Surrogate-model predictions

LaS(100) [Fm-3m] with a TbTe(100) [Fm-3m] overlayer / ML-predicted r2SCAN+rVV10 / work of separation: 1.2 J m⁻²
ZrO2(100) [Pca21] with a Co2B(110) [I4/mcm] overlayer / ML-predicted r2SCAN+rVV10 (remark: this method failed a lab check: work of separation) / work of separation: 2.3 J m⁻²
AuSn(10-10) [P63/mmc] with a Ni3Se2(10-11) [R32] overlayer / ML-predicted r2SCAN+rVV10 / work of separation: 1 J m⁻²
SrAl4O7(110) [C2/c] with a Pt(110) [Fm-3m] overlayer / ML-predicted r2SCAN+rVV10 (remark: this method failed a lab check: work of separation) / work of separation: 1.9 J m⁻²
P63/mmc Tc(0001) on Pbam Y4C5(100) / ML-predicted r2SCAN+rVV10 / work of separation: 2.2 J m⁻²
Nb3Te(111) [Pm-3n] with a Nb3Sn(111) [Pm-3n] overlayer / ML-predicted r2SCAN+rVV10 / work of separation: 4.5 J m⁻²
P63/mmc Ti(10-11) on P21/c TlAsS2(001) / ML-predicted r2SCAN+rVV10 (remark: this method failed a lab check: work of separation) / work of separation: 3.7 J m⁻²
P63/mmc Tb(10-11) on Fm-3m MgO(100) / ML-predicted r2SCAN+rVV10 (remark: this method failed a lab check: work of separation) / work of separation: 0.8 J m⁻²
I4/mmm Gd2BiO2(101) on I-42d CuInTe2(110) / ML-predicted r2SCAN+rVV10 (remark: this method failed a lab check: work of separation) / work of separation: 0.8 J m⁻²
ScAlO3(100) [Pnma] with a Bi12GeO20(110) [I23] overlayer / ML-predicted r2SCAN+rVV10 / work of separation: 1.2 J m⁻²
Ba2PbO4(110) [I4/mmm] with a NbSb2(20-1) [C2/m] overlayer / ML-predicted r2SCAN+rVV10 (remark: this method failed a lab check: work of separation) / work of separation: 1.2 J m⁻²
Bi2O2Te(112) [I4/mmm] with a Hf3Al3C5(0001) [P63/mmc] overlayer / ML-predicted r2SCAN+rVV10 (remark: this method failed a lab check: work of separation) / work of separation: 1.9 J m⁻²
GeTe(11-20) [R3m] with a Hf3Te2(001) [I4/mmm] overlayer / ML-predicted r2SCAN+rVV10 (remark: this method failed a lab check: work of separation) / work of separation: 0.4 J m⁻²
MgCu2(100) [Fd-3m] with a Pd2Ge(10-10) [P-62m] overlayer / ML-predicted r2SCAN+rVV10 / work of separation: 2.9 J m⁻²
P-6m2 MoC(11-20) on I4/mcm CuAl2(110) / ML-predicted r2SCAN+rVV10 / work of separation: 3.4 J m⁻²
NbC(100) [Fm-3m] with a Nb2B3(111) [Cmcm] overlayer / ML-predicted r2SCAN+rVV10 / work of separation: 2.9 J m⁻²